Properties predicted by machine learning for real and hypothetical materials (not first-principles results):

ML-r2SCAN+rVV10 run on TiSi2 (001) [Fddd]/AgGaS2 (101) (remark: this method failed a lab check) finished: work of separation = 1.45 J/m²
ML-r2SCAN+rVV10 run on cubic TaN (100)/Ta2Se3 (10-1) (remark: this method failed a lab check) finished: work of separation = 1.09 J/m²
ML-r2SCAN+rVV10 run on MgBr2 (0001)/trigonal La2O3 (0001) (remark: this method failed a lab check) finished: work of separation = 0.26 J/m²
ML-r2SCAN+rVV10 run on BiOI (001)/cubic ZrO2 (110) (remark: this method failed a lab check) finished: work of separation = 0.40 J/m²
ML-r2SCAN+rVV10 run on FeNi3 (111)/TaON (100) (remark: this method failed a lab check) finished: work of separation = 1.97 J/m²
ML-r2SCAN+rVV10 run on TiAl (101)/LiF (100) (remark: this method failed a lab check) finished: work of separation = 0.36 J/m²
ML-r2SCAN+rVV10 run on AuSn4 (010)/GaAs (110) (remark: this method failed a lab check) finished: work of separation = 0.71 J/m²
ML-r2SCAN+rVV10 run on HfPdSn (110)/Cu2CdSiS4 (110) (remark: this method failed a lab check) finished: work of separation = 1.40 J/m²
ML-r2SCAN+rVV10 run on WN (10-12)/CsF (100), fit 2 (remark: this method failed a lab check) finished: work of separation = 0.87 J/m²
ML-r2SCAN+rVV10 run on CsPbCl3 (100)/SnSe (010) [Cmcm] (remark: this method failed a lab check) finished: work of separation = 0.34 J/m²
ML-r2SCAN+rVV10 run on IrSi (010)/BaSnO3 (110), fit 2 (remark: this method failed a lab check) finished: work of separation = 2.33 J/m²
ML-r2SCAN+rVV10 run on P-6m2 WC(11-20) on F-43m LiAlSi(110) (remark: this method failed a lab check) finished: work of separation = 3.00 J/m²
ML-r2SCAN+rVV10 run on KErTe2 (10-11)/BaI2 (001) (remark: this method failed a lab check) finished: work of separation = 0.40 J/m²
ML-r2SCAN+rVV10 run on MnPt (101)/GaSb (110) (remark: this method failed a lab check) finished: work of separation = 1.80 J/m²
ML-r2SCAN+rVV10 run on BeO (10-10)/InAs (100) (remark: this method failed a lab check) finished: work of separation = 0.52 J/m²
ML-r2SCAN+rVV10 run on WSi2 (001)/Ir2P (110) (remark: this method failed a lab check) finished: work of separation = 4.14 J/m²
ML-r2SCAN+rVV10 run on Pnma Ru2Si(001) on F-43m SiGe(110), fit 2 (remark: this method failed a lab check) finished: work of separation = 3.38 J/m²
ML-r2SCAN+rVV10 run on Hf3Al3C5 (0001)/LaYO3 (110) (remark: this method failed a lab check) finished: work of separation = 1.82 J/m²
ML-r2SCAN+rVV10 run on MgF2 (101)/CuGaSe2 (110) (remark: this method failed a lab check) finished: work of separation = 0.36 J/m²
ML-r2SCAN+rVV10 run on I4/mmm In(101) on Cmce FeSi2(110) (remark: this method failed a lab check) finished: work of separation = 1.81 J/m²
ML-r2SCAN+rVV10 run on Hf3Si2 (100)/Cu (111), fit 2 (remark: this method failed a lab check) finished: work of separation = 3.31 J/m²
ML-r2SCAN+rVV10 run on Cs2HgO2 (001)/hexagonal MoS2 (0001) (remark: this method failed a lab check) finished: work of separation = 0.28 J/m²
ML-r2SCAN+rVV10 run on W2C (111)/CuBr (110) (remark: this method failed a lab check) finished: work of separation = 2.08 J/m²
ML-r2SCAN+rVV10 run on Fm-3m ThO2(111) on P213 CoSi(100) (remark: this method failed a lab check) finished: work of separation = 1.35 J/m²